Machine-learning estimates, not calculations

A Ni–Si defect pair (NiAl–SiAl) in alpha-Al2O3 was studied in surrogate HSE06 (remark: shallow levels aren't counted), where its (+/0) defect level above the top of the valence band equals 1.61 eV.
A Na–N defect pair (Na_Zn–N_i) in wurtzite ZnO [P63mc, #186] was studied in estimated HSE06 (remark: shallow levels aren't counted), where its (+/0) defect level above the top of the valence band equals 0.98 eV.
A La–N defect pair (La_Hf–N_i) in m-HfO2 was studied in surrogate HSE06 (remark: shallow levels aren't counted), where its (2-/4-) defect level above the top of the valence band equals 3.92 eV.
A P–C defect pair (P_Ge–C_i) in diamond-cubic Ge was studied in ML-HSE06 (remark: shallow levels aren't counted), where its (+/0) defect level above the top of the valence band equals 0.35 eV.
Within ML-estimated HSE06, a Nb–Be defect pair (Nb_Ga–Be_i) in wurtzite GaN [P63mc, #186] (remark: shallow levels aren't counted) is found to have a (4+/3+) defect level above the top of the valence band of 1.22 eV.
An Al–Mg defect pair (AlSn–MgSn) in rutile SnO2 [P42/mnm, #136] was studied in estimated HSE06 (remark: shallow levels aren't counted), where its (2-/3-) defect level above the top of the valence band equals 2.05 eV.
Within ML-HSE06, a F–Cu defect pair (F_O–Cu_i) in rutile TiO2 (remark: shallow levels aren't counted) is found to have a (+/0) defect level above the top of the valence band of 3.12 eV.
Within ML-estimated HSE06, N on O's site next to Ti on Si's site in Si2N2O [Cmc21] (remark: shallow levels aren't counted) is found to have a (0/-) defect level above the top of the valence band of 2.02 eV.
Interstitial N next to interstitial N in monoclinic ZrO2 [P21/c] was studied in ML-predicted HSE06 (remark: shallow levels aren't counted), where its (3-/4-) defect level above the top of the valence band equals 4.12 eV.
An Ag–C defect pair (Ag_Hf–C_i) in ordered Hf0.5Zr0.5O2 [Pc, #7] (alloy with ordered site occupancy) was studied in ML-HSE06 (remark: shallow levels aren't counted), where its (3-/5-) defect level above the top of the valence band equals 4.29 eV.
A La–Mo defect pair (LaSr–MoTi) in tetragonal SrTiO3 [I4/mcm, #140] was studied in ML-estimated HSE06 (remark: shallow levels aren't counted), where its (2+/+) defect level above the top of the valence band equals 3.05 eV.
In on B's site next to Zr on B's site in h-BN [P63/mmc] was studied in ML-HSE06 (remark: shallow levels aren't counted), where its (+/0) defect level above the top of the valence band equals 3.5 eV.